Compound  Symmetry  Method  Predicted band gap [eV]
rhombohedral CsNO<sub>26</sub>Sb<sub>2</sub>U<sub>6</sub>  R3  ML-r2SCAN+U  2.30